Approximate values from a learned model for possibly hypothetical materials (not simulated directly):

Within ML-r2SCAN meta-GGA, hexagonal MgTa₄GeC₂ (#187) is found to have a volume-normalized absorption cross section of a small nanosphere in water (400–700 nm) of 15 μm²/μm³. tetragonal MnNi₅Mg₂B₂ (#127) was studied in ML-r2SCAN meta-GGA, where its maximum ρλ over the transport axes equals 29 ×10⁻¹⁶ Ω m². Within ML-r2SCAN+U, LaCrO4 (I41/amd) is found to have an energy gain of the FM state over the most stable alternative spin configuration of -2 meV per magnetic atom. Within ML-r2SCAN+U, monoclinic MnNaO₂ (#15) is found to have a phonon contribution to the Helmholtz free energy (T = 1000 K) of -215 meV per atom. Within ML-r2SCAN+rVV10, monoclinic Sn₂SbSe₆ (#12) is found to have a spin-orbit-corrected formation energy per atom of -0.3 eV/atom. Within ML-r2SCAN+rVV10, Cs2AgScCl6 (Fm-3m) is found to have a predicted fundamental gap including spin–orbit effects of 3.5 eV. Within ML-r2SCAN meta-GGA, MgGe5Ru4 (P4/mmm) is found to have an atomization energy per atom of 4.8 eV/atom. Within ML-r2SCAN meta-GGA, monoclinic GaPd₃Sr (#8) is found to have a maximum ρλ over the transport axes of 28 ×10⁻¹⁶ Ω m². tetragonal MnSrC (#129) was studied in ML-r2SCAN+rVV10, where its ε′(633 nm) equals -1. orthorhombic Cu₃Ir₂Y₃ (#63) was studied in ML-r2SCAN meta-GGA, where its reflectivity (633 nm) equals 54 %. Within ML-r2SCAN meta-GGA, orthorhombic Pd₄Pt₄NbHf₂ (#71) is found to have an elastic stiffness constant C33 of 333 GPa. Within ML-r2SCAN with HSE06 band edges, a Zn antisite on the As site (Zn_{As}) in tetragonal CdZn₃Si₃GeAs₈ (#122) (remark: further charges may be stable) is found to have an acceptor level (1−/0) below E_c of 0.5 eV. Within ML-HSE06 hybrid DFT, a (001)-oriented surface of triclinic Zn₄BeMnTe₄Se₂ (#1) (from the bulk band edges) is found to have an electron affinity of 3.2 eV. Within ML-r2SCAN shifted to the HSE06 gap, orthorhombic FePtCuO₄ (#74) is found to have a n_c(589 nm) of 3.5. orthorhombic H₂Ir₂PbO₉ (#22) was studied in ML-r2SCAN meta-GGA, where its unscreened free-carrier plasma energy ħω_p equals 1.0 eV. WC-type MoP(0001) grown on B₂₇-TiB(210) was studied in ML-r2SCAN+rVV10, where its work function difference (film minus the substrate) equals -0.1 eV.